These calculated values have been blurred a little, so none is exact.

If approximate r2SCAN meta-GGA is used for the W–O complex (W_In–O_i) in indium gallium zinc oxide InGaZnO4 (P2/m, atomically ordered alloy), the resulting ε(3+/1+) − E_v is 0.0 eV.
Based on approximate r2SCAN meta-GGA, the ε(1+/0) − E_v for Sc on Al's site next to Ti on Al's site in wurtzite AlN (P63mc) is estimated at 2.8 eV.
In approximate HSE06 hybrid DFT, the ε(2−/3−) − E_v associated with the La–vacancy complex (La_Hf–V_O) in monoclinic HfO2 (remark: at or just beyond a band edge in HSE06) is 5.78 eV.
In this work, the ε(0/1−) − E_v for B substituting for C (B_C) in 4H-SiC (P6_3mc) at the approximate r2SCAN meta-GGA level is 0.48 eV.
With the approximate r2SCAN meta-GGA functional, the ε(0/3−) − E_v for the Sc–vacancy complex (Sc_Ti–V_Sr) in antiferrodistortive TiSrO3 (remark: sensitive to the host's soft mode; the perfect host can distort, which the reference lacks; the host may rearrange around Sc_Ti–v_Sr(0)) works out to -0.07 eV.
In the case of the Si–Ti complex (Si_C–Ti_Si) in 4H-SiC (P6_3mc), the ε(0/1−) − E_v from approximate r2SCAN meta-GGA is about 2.6 eV.
In this work, the ε(4+/3+) − E_v for La on Hf's site next to N on O's site in HfSiO4 (I41/amd) (remark: La_Hf–N_O(+4) may not be converged; the host may rearrange around La_Hf–N_O(+3); the host may rearrange around La_Hf–N_O(+4)) at the approximate r2SCAN meta-GGA level is about 0.37 eV.
Within the approximate HSE06 hybrid DFT approximation, the ε(1+/1−) − E_v for the N–Li complex (N_As–Li_i) in gallium arsenide GaAs (remark: the host may rearrange around N_As–Li_i(-1)) takes the value about 1.5 eV.
The value we adopt for the approximate PBE0 ε(1−/2−) − E_v of the Zr–vacancy complex (Zr_Hf–V_O) in ferroelectric orthorhombic HfO2 is 6.23 eV.
Next is the Re–Se complex (Re_Mo–Se_S) in 2H-MoS2 (P6_3/mmc), where approximate r2SCAN meta-GGA puts the ε(1+/0) − E_v at about 0.6 eV.
Using approximate PBE0, we find that the ε(3−/4−) − E_v for the Si–Ti complex (Si_N–Ti_Si) in beta-Si3N4 (P6_3/m) (remark: some electrons of Si_N–Ti_Si(-3) may be the host's own; some electrons of Si_N–Ti_Si(-4) may be the host's own; Si_N–Ti_Si(-4) may not be converged) is 5.58 eV.
Approximate r2SCAN meta-GGA ε(4+/2+) − E_v for the Ba–C complex (Ba_Hf–C_O) in baddeleyite-type HfO2 (remark: the host may rearrange around Ba_Hf–C_O(+4); Ba_Hf–C_O(+4) may not be converged): about 1.88 eV.
[approximate HSE06 hybrid DFT] The ε(1+/0) − E_v for the P–Ni complex (P_Si–Ni_i) in Si is about 0.7 eV.
The approximate HSE06 hybrid DFT result for the ε(1−/3−) − E_v of the C–Ca complex (C_O–Ca_Hf) in monoclinic HfO2 is 3.9 eV.
For the ε(0/1−) − E_v for the Ca–vacancy complex (Ca_Y–V_Y) in C-type Y2O3 (remark: the host may rearrange around Ca_Y–v_Y(0); the host may rearrange around Ca_Y–v_Y(-1)), the approximate r2SCAN meta-GGA value is -0.20 eV.
